Estimated by a model fitted to DFT

Ir(111) on NbSi2(11−21) (C40 structure)
functional: surrogate r2SCAN+rVV10
remark: this method has passed no lab check, and failed one on pairs that react
work of interfacial separation per unit area: 5 J m⁻²

Ti3AlC2(0001) [P63/mmc] with a Zr5Si3(0001) [P63/mcm] overlayer
functional: surrogate r2SCAN+rVV10
interface separation energy: 3.95 J m⁻²

InSb(110) [F-43m] with a Li2S(110) [Fm-3m] overlayer
functional: surrogate r2SCAN+rVV10
interface separation energy: 0.27 J m⁻²

RbTbSe2(0001) [R-3m] with a Cu(100) [Fm-3m] overlayer
functional: surrogate r2SCAN+rVV10
remark: this method failed a lab check: work of separation
interface separation energy: 0.43 J m⁻²

InTe(111) [Fm-3m] with a HfTe5(010) [Cmcm] overlayer
functional: surrogate r2SCAN+rVV10
interface separation energy: 0.33 J m⁻²

InGa3N4(010) [Cm] [wurtzite (11-20)] with an InN(10-10) [P63mc] overlayer
functional: surrogate r2SCAN+rVV10
interface separation energy: 1.82 J m⁻²

PtS(110) [P42/mmc] with a WB(001) [I41/amd] overlayer
functional: surrogate r2SCAN+rVV10
remark: this method failed a lab check: work of separation
interface separation energy: 2.28 J m⁻²

P4/mbm Nb3Si2(100) on I41/amd Sn(100)
functional: surrogate r2SCAN+rVV10
interface separation energy: 2.44 J m⁻²

BaBr2(100) [Pnma] with a TaN(100) [Fm-3m] overlayer
functional: surrogate r2SCAN+rVV10
remark: this method failed a lab check: work of separation
interface separation energy: 0.51 J m⁻²

Ba2ZnN2(001) [I4/mmm] with a ScSe(100) [Fm-3m] overlayer
functional: surrogate r2SCAN+rVV10
remark: this method failed a lab check: work of separation
interface separation energy: 0.76 J m⁻²

Ti3AlC(100) [Pm-3m] with an Au(100) [Fm-3m] overlayer
functional: surrogate r2SCAN+rVV10
interface separation energy: 3.86 J m⁻²

Ga7Te10(01-12) [R32] with a Ni3Se2(01-12) [R32] overlayer
functional: surrogate r2SCAN+rVV10
remark: this method failed a lab check: work of separation
interface separation energy: 0.57 J m⁻²